At the ML-r2SCAN+rVV10 with HSE06 band edges level, 1L-GaTe contacted by ZrC(100) (remark: this method failed a lab check) shows a Schottky barrier to the conduction band of 0.49 eV.
At the ML-r2SCAN+rVV10 with HSE06 band edges level, 1L-HfSe2 contacted by Ta(110) (remark: this method failed a lab check) shows a Schottky barrier to the conduction band of 0.30 eV.
According to ML-r2SCAN+rVV10 with HSE06 band edges, 1L-Bi2Se3 contacted by ZrC(100) (remark: this method failed a lab check) has a Schottky barrier to the conduction band of -0.85 eV.
At the ML-r2SCAN+rVV10 with HSE06 band edges level, 1L-BiOCl contacted by WSi2(110) (remark: this method failed a lab check) shows a Schottky barrier to the conduction band of -0.42 eV.
According to ML-r2SCAN+rVV10 with HSE06 band edges, 1L-arsenene contacted by Cr(110) (remark: this method failed a lab check) has a Schottky barrier to the conduction band of 0.84 eV.
According to ML-r2SCAN+rVV10 with HSE06 band edges, 1L-PdSe2 contacted by Ti2CCl2 (remark: this method failed a lab check) has a Schottky barrier to the conduction band of 1.02 eV.
At the ML-r2SCAN+rVV10 with HSE06 band edges level, monolayer MoSe2 on ZrSiSe (remark: this method failed a lab check) shows a Schottky barrier to the conduction band of 1.19 eV.
According to ML-r2SCAN+rVV10 with HSE06 band edges, monolayer α-In2Se3 (octahedral In down) on graphite (remark: this method failed a lab check) has a Schottky barrier to the conduction band of -0.17 eV.
At the ML-r2SCAN+rVV10 with HSE06 band edges level, monolayer arsenene on Ru(10-11) (remark: this method failed a lab check) shows a Schottky barrier to the conduction band of 0.92 eV.
At the ML-r2SCAN+rVV10 with HSE06 band edges level, 1L-PtTe2 contacted by Ti2CCl2 (remark: this method failed a lab check) shows a Schottky barrier to the conduction band of 0.76 eV.
According to ML-r2SCAN+rVV10 with HSE06 band edges, monolayer PtTe2 on Ti(10-11) (remark: this method failed a lab check) has a Schottky barrier to the conduction band of 1.17 eV.
At the ML-r2SCAN+rVV10 with HSE06 band edges level, 1L-WSi2N4 contacted by Pt3Sn(111) (remark: this method failed a lab check) shows a Schottky barrier to the conduction band of 1.56 eV.
At the ML-r2SCAN+rVV10 with HSE06 band edges level, 1L-WS2 contacted by Mo(110) (remark: this method failed a lab check) shows a Schottky barrier to the conduction band of 0.75 eV.
At the ML-r2SCAN+rVV10 with HSE06 band edges level, monolayer ZrS2 on VSe2 (remark: this method failed a lab check) shows a Schottky barrier to the conduction band of 0.34 eV.
At the ML-r2SCAN+rVV10 with HSE06 band edges level, 1L-PtS2 contacted by Rh(110) (remark: this method failed a lab check) shows a Schottky barrier to the conduction band of 1.26 eV.
According to ML-r2SCAN+rVV10 with HSE06 band edges, monolayer Bi2Se3 on Pd(110) (remark: this method failed a lab check) has a Schottky barrier to the conduction band of -0.43 eV.